Crystal, Theory, Electron barrier height [eV]
CuZn(110) on LaOBr(001) (matlockite structure), ML-r²SCAN+rVV10 with HSE06 band edges, 1.93
CuPd(110)/ThO2(111) interface, ML-r²SCAN+rVV10 with HSE06 band edges, 2.87